Values estimated by a neural network for possibly hypothetical materials (not calculations)

ML-r2SCAN predicts that crystalline Ni3Ru on amorphous HfO2 (remark: a learned potential made the glass) has a work of adhesion Wad for rigid separation of 1.57 J m⁻².